Rough figures, taken from calculations and perturbed at random

{"compound": "rhombohedral perovskite lanthanum aluminate", "system": "Ca_La-Ca_La pair", "method": "approximate DFT-HSE06", "binding energy (neutral defects, energy cost of separating the pair) [eV]": 0.13}
{"compound": "aluminum arsenide (AlAs)", "system": "O_As-V_As pair", "method": "approximate DFT-HSE06", "remark": "the host may rearrange around O_As–v_As(+2); O_As–v_As can rearrange into a lower defect", "binding energy (O_As (q = +1) + V_As (q = +1) ⇌ (O_As–V_As) (q = +2), energy cost of separating the pair) [eV]": 0.58}
{"compound": "germanium (Ge)", "system": "V_Ge-Fᵢ pair", "method": "approximate DFT-HSE06", "acceptor level (-/0) above Ev [eV]": -0.24}
{"compound": "2H-molybdenum disulfide", "space_group": "No. 194", "system": "C_S-W_Mo pair", "method": "approximate DFT-HSE06", "binding energy (C_S (q = -1) + W_Mo (q = 0) ⇌ (C_S–W_Mo) (q = -1), energy cost of separating the pair) [eV]": 0.1}
{"compound": "silicon (Si)", "system": "Ge_Si-Liᵢ pair", "method": "approximate DFT-HSE06", "binding energy (Ge_Si (q = 0) + Liᵢ (q = +1) ⇌ (Ge_Si–Liᵢ) (q = +1), energy cost of separating the pair) [eV]": -0.18}
{"compound": "antiferrodistortive strontium titanate", "system": "Al_Ti-Hᵢ pair", "method": "approximate DFT-HSE06", "remark": "sensitive to the host's soft mode; the perfect host can distort, which the reference lacks", "binding energy (neutral defects, energy cost of separating the pair) [eV]": 3.03}
{"compound": "beta-silicon nitride", "system": "B_Si-Ge_Si pair", "method": "approximate DFT-HSE06", "binding energy (B_Si (q = -1) + Ge_Si (q = 0) ⇌ (B_Si–Ge_Si) (q = -1), energy cost of separating the pair) [eV]": -0.25}
{"compound": "rhombohedral yttrium oxyfluoride", "system": "Li hopping between interstitial positions, charge state +1", "method": "approximate DFT-r2SCAN", "remark": "The lowest form's or the saddle's largest moves, in the smaller cell and then in HSE06, add up to over 0.8 Å, so HSE06's value is less sure", "E_mig within the (0 0 1) plane [eV]": 2.02}
{"compound": "cubic yttrium oxide", "system": "Hf_Y-Oᵢ pair", "method": "approximate DFT-HSE06", "binding energy (Hf_Y (q = 0) + Oᵢ (q = -2) ⇌ (Hf_Y–Oᵢ) (q = -2), energy cost of separating the pair) [eV]": 0.14}
{"compound": "β-gallium oxide", "space_group": "No. 12", "system": "C_O-Zr_Ga pair", "method": "approximate DFT-HSE06", "remark": "C_O–Zr_Ga(+4) has rearranged away from the named sites; C_O–Zr_Ga(+4) may not be converged", "transition level (+/4+) above Ev [eV]": 1.65}
{"compound": "rutile germanium dioxide", "system": "Si hopping between interstitial positions, charge state +4", "method": "approximate DFT-HSE06", "Em along [0 0 1] [eV]": 0.61}
{"compound": "monoclinic zirconia", "space_group": "No. 14", "system": "N_O-Fᵢ pair", "method": "approximate DFT-HSE06", "remark": "N_O–F_i(+6) can rearrange into a lower defect; the host may rearrange around N_O–F_i(+6); N_O–F_i(+6) may not be converged; N_O–F_i(+4) can rearrange into a lower defect; the host may rearrange around N_O–F_i(+4); N_O–F_i can rearrange into a lower defect", "transition level (4+/6+) below Ec [eV]": 5.2}
{"compound": "beta-silicon carbide", "system": "Al_Si-Al_Si pair", "method": "approximate DFT-HSE06", "remark": "Al_Si(0) may not be converged", "binding energy (Al_Si (q = -1) + Al_Si (q = 0) ⇌ (Al_Si–Al_Si) (q = -1), energy cost of separating the pair) [eV]": -0.35}
{"compound": "BN", "space_group": "F-43m", "system": "Mg on B's site next to Mg on B's site", "method": "approximate DFT-HSE06", "acceptor level (-/0) above Ev [eV]": 0.54}
{"compound": "wurtzite ZnO", "space_group": "P63mc", "system": "Cl on O's site next to a vacancy of Zn", "method": "approximate DFT-HSE06", "binding energy (Cl_O (q = +1) + V_Zn (q = -2) ⇌ (Cl_O–V_Zn) (q = -1), energy cost of separating the pair) [eV]": 2.02}
{"compound": "α-alumina", "system": "Ge_Al-V_O pair", "method": "approximate DFT-HSE06", "remark": "Ge_Al–v_O can rearrange into a lower defect", "binding energy (Fermi level in the middle of the gap, energy cost of separating the pair) [eV]": 2.07}
{"compound": "wurtzite GaN", "space_group": "P63mc", "system": "C on N's site next to Fe on Ga's site", "method": "approximate DFT-HSE06", "remark": "C_N–Fe_Ga(+3) has rearranged away from the named sites; the host may rearrange around C_N(+3)", "binding energy (C_N (q = +3) + Fe_Ga (q = 0) ⇌ (C_N–Fe_Ga) (q = +3), energy cost of separating the pair) [eV]": 1.58}
{"compound": "zinc blende SiGe", "system": "P_Ge-P_Si pair, ordered arrangement of the alloy atoms", "method": "approximate DFT-HSE06", "remark": "P_Ge–P_Si can rearrange into a lower defect; P_Si(+1) can rearrange into a lower defect", "binding energy (P_Ge (q = +1) + P_Si (q = +1) + e⁻ ⇌ (P_Ge–P_Si) (q = +1), energy cost of separating the pair) [eV]": 0.21}
{"compound": "monoclinic HfO2", "space_group": "P21/c", "system": "C on O's site next to Ca on Hf's site", "method": "approximate DFT-HSE06", "remark": "the host may rearrange around Ca_Hf(0)", "binding energy (neutral defects, energy cost of separating the pair) [eV]": 5.3}
{"compound": "diamond-cubic carbon", "system": "Zn hopping between interstitial positions, charge state 0", "method": "approximate DFT-r2SCAN", "remark": "At the lowest form the closed shell isn't the lowest electronic state; In r2SCAN, at the lowest form, the triplet lies only -0.04 eV from the closed shell before it relaxes, and no path was calculated in it", "Em along [1 0 -1] [eV]": 2.3}
{"compound": "Ta", "space_group": "Im-3m", "system": "Ag migration by the vacancy mechanism, bcc, on Ta's site, paired with a vacancy of Ta", "method": "approximate DFT-r2SCAN", "migration barrier for 3D percolation [eV]": 0.93}
{"compound": "low quartz (silica)", "system": "Ge_Si-V_O pair", "method": "approximate DFT-HSE06", "remark": "the host may rearrange around Ge_Si–v_O(-2)", "double acceptor level (2-/-) above Ev [eV]": 7.82}
{"compound": "IGZO (InGaZnO₄)", "space_group": "No. 10", "system": "N_O-N_O pair, ordered arrangement of the alloy atoms", "method": "approximate DFT-HSE06", "transition level (-/+) above Ev [eV]": 2.2}
{"compound": "zinc-blende GaP", "space_group": "F-43m", "system": "Cd on Ga's site next to Cd on Ga's site", "method": "approximate DFT-HSE06", "double acceptor level (2-/-) above Ev [eV]": 0.57}
{"compound": "HZO (HfZrO₄)", "space_group": "No. 7", "system": "Mg_Hf-Sc_Hf pair, ordered arrangement of the alloy atoms", "method": "approximate DFT-HSE06", "remark": "the host may rearrange around Mg_Hf–Sc_Hf(0); the host may rearrange around Mg_Hf(+1); a lower state of Mg_Hf(+1) may be missing", "binding energy (Mg_Hf (q = +1) + Sc_Hf (q = -1) ⇌ (Mg_Hf–Sc_Hf) (q = 0), energy cost of separating the pair) [eV]": 0.74}
{"compound": "disilicon dinitride oxide (Si₂N₂O)", "space_group": "No. 36", "system": "B_Si-V_O pair", "method": "approximate DFT-HSE06", "donor level (0/+) above Ev [eV]": 3.09}
{"compound": "hexagonal lanthanum oxide", "space_group": "No. 164", "system": "Sr_La-Zr_La pair", "method": "approximate DFT-HSE06", "remark": "the host may rearrange around Sr_La–Zr_La(+1)", "binding energy (Sr_La (q = 0) + Zr_La (q = +1) ⇌ (Sr_La–Zr_La) (q = +1), energy cost of separating the pair) [eV]": 0.38}
{"compound": "CuAu-I ordered InGaAs₂", "system": "Si_Ga-V_As pair, ordered arrangement of the alloy atoms", "method": "approximate DFT-HSE06", "double donor level (+/2+) above Ev [eV]": 0.23}
{"compound": "zircon-type ZrSiO₄", "system": "Hf hopping between interstitial positions, charge state +4", "method": "approximate DFT-HSE06", "Em along [0 0 1] [eV]": 1.39}
{"compound": "zinc-blende InP", "space_group": "F-43m", "system": "In vacancy", "method": "approximate DFT-HSE06", "remark": "v_In(0) can rearrange into a lower defect; the host may rearrange around v_In(0); v_In can rearrange into a lower defect", "acceptor level (-/0) below Ec [eV]": 0.77}
{"compound": "rutile TiO2", "space_group": "P42/mnm", "system": "F on O's site next to a vacancy of Ti", "method": "approximate DFT-HSE06", "remark": "sensitive to the host's soft mode; F_O–v_Ti can rearrange into a lower defect", "binding energy (F_O (q = +1) + V_Ti (q = -4) ⇌ (F_O–V_Ti) (q = -3), energy cost of separating the pair) [eV]": 0.64}
{"compound": "magnesium oxide (MgO)", "system": "B_Mg-Sc_Mg pair", "method": "approximate DFT-HSE06", "remark": "B_Mg–Sc_Mg(-2) has rearranged away from the named sites", "double acceptor level (2-/-) above Ev [eV]": 6.41}